# Surrogate-model predictions for possibly hypothetical materials (not first-principles results)

compound & theory & VBM of Ba3SiO5 relative to SrMoO4 [eV] \\
\hline
tribarium silicate (110) (I4/mcm) grown on strontium molybdate (101) (I4_1/a) & ML-r2SCAN+rVV10 with HSE06 band edges & 2.2 \\